Predictions of a model fitted to DFT for known or invented materials (not calculations).

Calculations on Li(110) on RuO2(110) (rutile structure) with ML-r2SCAN+rVV10 (remark: this method failed a lab check) yield an equilibrium contact angle of 0 degrees. Calculations on the YB-terminated YB$_2$(11$\bar{2}$1) (aluminium diboride type)/Ag(111) interface with ML-r2SCAN+rVV10 (remark: this method failed a lab check) yield an equilibrium contact angle of 35 degrees. With ML-r2SCAN+rVV10, we obtain for the BaWO$_4$(001) (scheelite type)/Pt(111) interface (remark: this method failed a lab check) an equilibrium contact angle of 131 degrees. Calculations on the BaO-terminated BaZrO$_3$(001) (cubic perovskite type)/W(110) interface with ML-r2SCAN+rVV10 (remark: this method failed a lab check) yield an equilibrium contact angle of 138 degrees. With ML-r2SCAN+rVV10, we obtain for the VB(111) (CrB type)/Pt(111) interface (remark: this method failed a lab check) an equilibrium contact angle of 0 degrees. With ML-r2SCAN+rVV10, we obtain for the ZrO$_2$(001) (baddeleyite structure)/CuAu(101) interface (remark: this method failed a lab check) an equilibrium contact angle of 108 degrees. With ML-r2SCAN+rVV10, we obtain for the BN(0001) (layered boron nitride structure)/Mo(110) interface (remark: this method failed a lab check) an equilibrium contact angle of 139 degrees. Calculations on the B-terminated AlB$_2$(0001) (aluminium diboride type)/Cu(111) interface with ML-r2SCAN+rVV10 (remark: this method failed a lab check) yield an equilibrium contact angle of 39 degrees. With ML-r2SCAN+rVV10, we obtain for the ZnO(10$\bar{1}$0) (wurtzite type)/Co(0001) interface (remark: this method failed a lab check) an equilibrium contact angle of 107 degrees. Calculations on the TaN(110) (rock salt structure)/Pt(001) interface with ML-r2SCAN+rVV10 (remark: this method failed a lab check) yield an equilibrium contact angle of 22 degrees. Calculations on the Nb-terminated Nb$_2$AlC(0001) (211 MAX type)/Al(111) interface with ML-r2SCAN+rVV10 (remark: this method failed a lab check) yield an equilibrium contact angle of 1 degrees. Calculations on the PdSi(011) (MnP type)/Ir(111) interface with ML-r2SCAN+rVV10 (remark: this method failed a lab check) yield an equilibrium contact angle of 74 degrees. With ML-r2SCAN+rVV10, we obtain for Sn(100) on CaMoO4(001) (scheelite structure) (remark: this method failed a lab check) an equilibrium contact angle of 115 degrees. With ML-r2SCAN+rVV10, we obtain for the MoN(10$\bar{1}$1) (δ-MoN type)/Pt(001) interface (remark: this method failed a lab check) an equilibrium contact angle of 54 degrees. Calculations on the Ni$_2$Si(100) (Co2Si type)/Ir(001) interface with ML-r2SCAN+rVV10 (remark: this method failed a lab check) yield an equilibrium contact angle of 71 degrees. Calculations on the SiO$_2$(101) (α-cristobalite structure)/Os(0001) interface with ML-r2SCAN+rVV10 (remark: this method failed a lab check) yield an equilibrium contact angle of 151 degrees.